Machine-learning estimates, not calculations

At the ML-estimated HSE06 level, Zn at a site normally held by Ga in the first coordination shell of Ba at a site normally held by Ga in wurtzite GaN (space group P63mc) shows a pair binding energy (Ba_Ga(0) + Zn_Ga(-1) → Ba_Ga–Zn_Ga(-1)) of 0.43 eV.

At the ML-estimated HSE06 level, a single Be atom replacing Si with Ag occupying one C site as its nearest neighbour in 3C-SiC shows a binding energy (positive if they attract) (Ag_C(+1) + Be_Si(0) → Ag_C–Be_Si(+1)) of 3.69 eV.

According to ML-estimated DFT-HSE06, Zn on Al's site next to interstitial vanadium (V, which isn't a vacancy) in alpha-Al2O3 (space group R-3c) (remark: shallow levels aren't counted) has a (+/0) thermodynamic transition level above the valence band edge of 4.67 eV.

According to ML-HSE06, the Cl_O-Zr_Zn pair in B4 ZnO has a Fermi-level-dependent binding energy at the valence band's top of -1.27 eV.

According to ML-predicted HSE06, a complex of a Hf atom occupying an O site and a Nb atom occupying a Hf site in monoclinic HfO2 (space group P21/c) (remark: shallow levels aren't counted) has a ε(+1/0) measured down from the conduction band edge of 1.77 eV.

At the estimated HSE06 level, a complex of a Sc atom occupying a Si site and a Fe_i interstitial in Si-I shows a binding energy for E_F pinned at the conduction band's bottom of 0.46 eV.

According to surrogate HSE06, the F_S substitutional defect as a nearest neighbour of the Nb_Mo substitutional defect in 2H-MoS2 (space group P63/mmc) (remark: shallow levels aren't counted) has a transition level above valence band (0/-1) of 1.08 eV.

According to ML-predicted HSE06, substitutional Ag on the B sublattice paired with the B vacancy in zinc-blende BAs has a binding energy at E_F = the valence band's top of 1.62 eV.

According to surrogate HSE06, the Lu_Al-Fe_i complex in wurtzite AlN has a pair binding energy (Lu_Al(0) + Fe_i(0) → Lu_Al–Fe_i(0)) of 0.41 eV.

At the ML-r2SCAN level, interstitial Pd atoms with charge +3 in bixbyite Y2O3 shows a migration energy of 1.65 eV.

According to ML-estimated HSE06, a pair made of a Zr vacancy defect and the vanadium interstitial in m-ZrO2 has an E_bind (energy cost of separating the pair) for v_Zr⁴⁻ + vanadium_i³⁺ ⇌ (v_Zr-vanadium_i)⁻ of 5.16 eV.

At the estimated HSE06 level, a single Si atom replacing Ti adjacent to B at a site normally held by Ti in anatase TiO2 shows a binding energy associated with B_Ti(-1) + Si_Ti(0) → B_Ti–Si_Ti(-1) of 0.36 eV.

At the ML-HSE06 level, the F_N substitutional defect and C occupying one N site side by side in c-BN (remark: shallow levels aren't counted) shows a 0/-1 level, VBM-referenced of 4.61 eV.

At the ML-HSE06 level, a complex of Mg replacing a Zr atom and the Hf vacancy in Hf0.5Zr0.5O2 in hafnia's polar orthorhombic form, with Hf and Zr in alternate (001) planes shows a binding energy with pair and constituents neutral of 1.5 eV.

At the surrogate HSE06 level, Te occupying one N site paired with Te on the N sublattice at nearest-neighbour distance in β-Si3N4 (space group P63/m) shows a complex binding energy for total charge 0 of 1.09 eV.

At the ML-estimated HSE06 level, the nearest-neighbour configuration of an interstitial Cr atom and Si occupying one O site in β-Ga2O3 shows an energy released by the reaction Si_O(+2) + Cr_i(+2) → Si_O–Cr_i(+4) of -0.36 eV.